Properties predicted by machine learning for possibly hypothetical materials (not simulated directly)

ML-r2SCAN+U run on Cr5VO8 in P-1, triclinic finished: modulus of elasticity in shear = 94 GPa
ML-DFT-r2SCAN run on Y2(CN2)NI in Cmmm, orthorhombic finished: CBM effective mass = 0.70 m_e
ML-DFT-HSE06 run on (010) Hg2CdTe2Se surface in Cmc2_1, orthorhombic, from the bulk band edges finished: ionization potential (IP) = 5.54 eV
ML-r2SCAN+rVV10 with HSE06 band edges run on K2Se(110) (Fm-3m)/Cu3VS4(100) (P-43m) stack finished: band offset VBM(film) − VBM(substrate) = 0.34 eV
ML-DFT-r2SCAN run on (010) K2Rb2GeO4 surface in P-1, triclinic, from the bulk band edges finished: ionization potential (IP) = 2.89 eV
ML-r2SCAN with HSE06's shift run on amorphous 76.4SnO2–15.7GeO2–4.7In2O3–3.1SiO2 (mol%) (remark: a learned potential made the glass; this method failed a lab check) finished: estimated E_Tauc = 2.39 eV
ML-r2SCAN+rVV10 run on ML antimonene on a HfN(100) electrode finished: rigid work of separation = 1.75 J/m^2
ML-DFT-HSE06 run on amorphous As21Ge38Se30Te11 (remark: a learned potential made the glass) finished: estimated Eg (without band tails) = 1.59 eV
ML-r2SCAN+rVV10 run on amorphous 42.6ZnO–39.4SnO2–6.4In2O3–11.7WO3 (mol%) (remark: a learned potential made the glass) finished: material density = 6.46 g/cc
ML-r2SCAN+rVV10 run on amorphous 35Nb2O5–54HfO2–10.9Al2O3 (mol%) (remark: a learned potential made the glass) finished: Young's modulus = 103 GPa
ML-r2SCAN+rVV10 run on film of Ga(010) on TiSi-terminated Mn5Si3-structured Ti5Si3(0001) (remark: this method failed a lab check) finished: reversible work per unit area to separate the interface into two free surfaces = 2.46 J/m^2
ML-HSE06 + SOC run on InSb0.0625As0.9375/AlSb0.6875As0.3125 heterostructure, (110) orientation, at the in-plane lattice constant of InP (remark: this method failed a lab check) finished: band offset VBM(first layer) − VBM(second layer) = 0.07 eV